{"compound": "ZnAu4Ca", "space_group": "Cmcm", "method": "ML-r2SCAN", "first (lowest) plasmon energy [eV]": 9.6}
{"compound": "AgCu11Fe4Zn2Ba8", "space_group": "P4mm", "method": "ML-r2SCAN", "first (lowest) plasmon energy [eV]": 9.0}
{"compound": "In4Ni2ScSr", "space_group": "Amm2", "method": "ML-r2SCAN", "first (lowest) plasmon energy [eV]": 12.1}
{"compound": "Al3Se", "space_group": "Imma", "method": "ML-r2SCAN+rVV10", "first (lowest) plasmon energy [eV]": 16.3}